Estimated by a model fitted to DFT

crystal; theory; remark; W_sep [J/m^2]
indium phosphide (110) [F4̄3m] grown on Sc₄C₃(110) [I4̄3d]; ML-r²SCAN+rVV10; -; 2.4
Hf₃Al₃C₅(0001) [P6₃/mmc] grown on rubidium oxide (111) [Fm3̄m]; ML-r²SCAN+rVV10; this method failed a lab check: work of separation; 0.5
P63/mmc Tc(0001) on P-3m1 Ag2F(01-11); ML-r²SCAN+rVV10; -; 2.5
ditantalum boride (001) [I4/mcm] grown on sodium bromide (100) [Fm3̄m]; ML-r²SCAN+rVV10; this method failed a lab check: work of separation; 0.5
niobium(110) [Im3̄m] grown on Ca₂ZnN₂(110) [I4/mmm]; ML-r²SCAN+rVV10; this method failed a lab check: work of separation; 2.6
tungsten(100) [Im3̄m] grown on AlInN₂(010) [Pmc2₁] [wurtzite (10-10)]; ML-r²SCAN+rVV10; this method failed a lab check: work of separation; 3.6
yttrium sesquicarbide (110) [I4̄3d] grown on ThRh₃(110) [Pm3̄m]; ML-r²SCAN+rVV10; -; 3.6
Pnma Co2Si(001) on P63/mmc Hf(10-11); ML-r²SCAN+rVV10; -; 4.5
LiPd(101̄0) [P6̄m2] grown on aluminum(111) [Fm3̄m]; ML-r²SCAN+rVV10; -; 3.4
P6/mmm YCu5(10-10) on Pm-3m TbZn(100); ML-r²SCAN+rVV10; -; 2.8
Fm-3m HoS(100) on I4/mcm CuAl2(101); ML-r²SCAN+rVV10; -; 1.4
P-6m2 WC(11-20) on Pm-3m Sr3BiN(110); ML-r²SCAN+rVV10; this method failed a lab check: work of separation; 1.6
tin monoxide (001) [P4/nmm] grown on CdZnTe₂(001) [P4̄m2] [zincblende (100)]; ML-r²SCAN+rVV10; -; 0.3
Pbcn W2C(010) on P213 OsSi(110); ML-r²SCAN+rVV10; this method failed a lab check: work of separation; 4.7
nickel germanide (101) [Pnma] grown on Pt₂Si₃(0001) [P6₃/mmc]; ML-r²SCAN+rVV10; -; 2.6
TiAlN₂(001) [P4/mmm] [rock salt (100)] grown on Zr₃Te(100) [I4̄]; ML-r²SCAN+rVV10; -; 2.4
yttrium dodecaboride (111) [Fm3̄m] grown on SiC₂N₄(111) [Pn3̄m]; ML-r²SCAN+rVV10; this method failed a lab check: work of separation; 1.1
SrCuAs(0001) [P6₃/mmc] grown on MgO₂H₂(0001) [P3̄m1]; ML-r²SCAN+rVV10; -; 0.8
ThRh₃(111) [Pm3̄m] grown on V₂B₃(010) [Cmcm]; ML-r²SCAN+rVV10; -; 4.3
Pm-3m LuPd(110) on I-42d CuAlSe2(110); ML-r²SCAN+rVV10; this method failed a lab check: work of separation; 1.6
F-43m BeTe(110) on F-43m CuBr(110); ML-r²SCAN+rVV10; -; 0.8
platinum(111) on top of lanthanum phosphate (001); ML-r²SCAN+rVV10; this method failed a lab check: a work of adhesion's change between two substrates; 0.9
TaNi₃(001) [Pmmn] grown on lead(111) [Fm3̄m]; ML-r²SCAN+rVV10; -; 2.6
MgAu(100) [Pm3̄m] grown on cadmium(101̄0) [P6₃/mmc]; ML-r²SCAN+rVV10; -; 1.7